Neural-network predictions for real and hypothetical materials:

When the (10-10) surface of ScOs2 (P63/mmc) is calculated with ML-r²SCAN, the work function is 3.65 eV.
When Nb2TiZnBa4O12 (P4/mmm, #123) is calculated with ML-HSE, the estimated band gap is 3.26 eV.
When P41212 SiO2(001) on Pnma GdScO3(001) is calculated with ML-r2SCAN+rVV10 (remark: this method failed a lab check), the work of separation is 2.94 J/m².
We ran ML-r²SCAN on Ba2As2O7 (Imma, #74) and found that its hole mass is 1.94 m_e.
We ran ML-HSE06 with spin–orbit coupling on GaAs/In0.0625Ga0.9375As0.6875P0.3125, pseudomorphic on GaAs(001) (remark: this method failed a lab check) and found that its electron barrier from the first layer into the second is 0.09 eV.
When Ca2SeCl6 (R-3, #148) is calculated with ML-r2SCAN+rVV10, the hole mass is 8.5 m_e.
When Ga2La5Sb (R32, #155) is calculated with ML-r²SCAN, the shear modulus is 19.7 GPa.
When Al3LiGe2S5 (I-42d, #122) is calculated with ML-r2SCAN and r2SCAN+rVV10, the static dielectric constant is 8.9.
We ran ML-r2SCAN with HSE06 band edges on the point defect Cu_Mg in MgP2O6 (C2/c, #15) (remark: further charges may be stable) and found that its transition level above valence band (+1/0) is 1.13 eV.
When the point defect Si_Ga in Ga3Fe (P4_2/mnm, #136) is calculated with ML-r2SCAN with HSE06 band edges (remark: further charges may be stable), the transition level above valence band (+1/0) is 0.86 eV.
When RuCo4Ga3Zr8Li3 (P-62m, #189) is calculated with ML-r²SCAN, the shear modulus is 49 GPa.
We ran ML-r2SCAN with HSE06 band edges on P on B's site in Sr3(BO3)P (P63/mmc) (remark: further charges may be stable) and found that its transition level above valence band (+1/0) is 0.23 eV.
When β-Al0.75Ga1.25O3/β-AlGaO3 on β-Al1.25In0.25Ga0.5O3(010) is calculated with an ML model of a dielectric-dependent hybrid with spin–orbit coupling (remark: this method failed a lab check), the electron barrier from the first layer into the second is 0.32 eV.
We ran ML-HSE on TaSc3N4 (Pm-3m, #221) and found that its estimated band gap is 0.00 eV.
We ran ML-HSE on Mg2VO4 (Imma) and found that its formation energy is -2.76 eV/atom.
We ran ML-r²SCAN on Ce2LiK3O6 (C2/m, #12) and found that its hole mass is 6.0 m_e.
We ran ML-r2SCAN with HSE06's shift on amorphous Si6As35Sb25Se34 (remark: a learned potential made the glass; this method failed a lab check) and found that its estimated Tauc gap is 0.89 eV.
When V (110) bonded to Ca-terminated CaZrO3 (010) (orthorhombic perovskite structure) is calculated with ML-r2SCAN+rVV10 with HSE06 band edges, the electron barrier is 0.90 eV.
When a film of Au5Sn on ZnO (000-1) is calculated with ML-r²SCAN, the interface energy is 0.53 J/m².
We ran ML-r²SCAN on amorphous 55Al2O3·30Ta2O5·15La2O3 (remark: a learned potential made the glass) and found that its formation energy is -3.19 eV/atom.
When LaSc0.25In0.75O3/Na0.5Ag0.5NbO3 on PbHf0.25Ti0.75O3(001) is calculated with an ML model of a dielectric-dependent hybrid with spin–orbit coupling (remark: this method failed a lab check), the hole barrier from the first layer into the second is -0.47 eV.
When a dilute Ga dopant in Ru (P6_3/mmc, #194) is calculated with ML-r²SCAN, the heat of solution from its element is -0.06 eV.
When SnSmKTeS6 (P2_1/c, #14) (for T = 300 K) is calculated with ML-r2SCAN+rVV10, the isotopically pure lattice thermal conductivity is 1.07 W/(m K).
We ran ML-r²SCAN on a (100) slab of Sc3Ge (Pm-3n, #223) and found that its adsorption energy of Cl by r2SCAN is -3.43 eV.